# A fitted model's guesses for materials that may not exist (not first-principles results)

We ran ML-r2SCAN+rVV10 on the (0001) surface of FeCo3Se3S (P-6m2) and found that its electron work function is 5.23 eV.
We ran ML-r²SCAN on the (10-11) surface of Pt6Fe7 (R-3m) and found that its electron work function is 4.68 eV.
We ran ML-r2SCAN+rVV10 on the (10-12) surface of palladium arsenide PdAs (P6<sub>3</sub>/mmc, No. 194) and found that its electron work function is 4.95 eV.
When the (001) surface of intermetallic Ta<sub>5</sub>VW<sub>6</sub> (Immm, No. 71) is calculated with ML-r²SCAN, the electron work function is 4.82 eV.
When the (012) surface of MoPdSi (Pnma) is calculated with ML-r²SCAN, the electron work function is 4.53 eV.
We ran ML-r²SCAN on the (001) surface of calcium carbide CaC<sub>2</sub> (Cmcm, No. 63) and found that its electron work function is 3.07 eV.
When the (211) surface of intermetallic CuNb (Pm-3m, No. 221) is calculated with ML-r²SCAN, the electron work function is 4.06 eV.
We ran ML-r²SCAN on the (10-11) surface of zinc titanium molybdenum nitride Zn<sub>2</sub>TiMoN<sub>4</sub> (R-3m, No. 166) and found that its electron work function is 4.49 eV.
When the (114) surface of intermetallic RbAu<sub>2</sub>Bi<sub>2</sub> (I4/mmm, No. 139) is calculated with ML-r2SCAN+rVV10, the electron work function is 3.57 eV.
When the (114) surface of SrMgY2 (I4/mmm) is calculated with ML-PBEsol, the electron work function is 2.97 eV.
When the (010) surface of Ba<sub>13</sub>Ge<sub>14</sub>As (C2/m, No. 12) is calculated with ML-r²SCAN, the electron work function is 2.54 eV.
When the (310) surface of LaMg2Ni (Cmcm) is calculated with ML-r²SCAN, the electron work function is 3.27 eV.
We ran ML-r²SCAN on the (10-2) surface of chromium nickel carbide CrNiC (C2/m, No. 12) and found that its electron work function is 4.56 eV.
When the (131) surface of intermetallic BaRhCd (C2/m, No. 12) is calculated with ML-r²SCAN, the electron work function is 2.86 eV.
We ran ML-r²SCAN on the (214) surface of intermetallic MgAg<sub>14</sub>Sn (P4/mmm, No. 123) and found that its electron work function is 4.33 eV.
We ran ML-r²SCAN on the (021) surface of LaIr3Al5 (Pnma) and found that its electron work function is 3.74 eV.